Crystal; Functional; Remark; Hole barrier from the first layer into the second [eV]
GaAsSb (Sb fraction 0.5)–InAlAs (In fraction 0.5) heterointerface, coherently strained to (001)-oriented In0.5625Al0.4375P; ML-HSE06 + SOC; this method failed a lab check; 0.75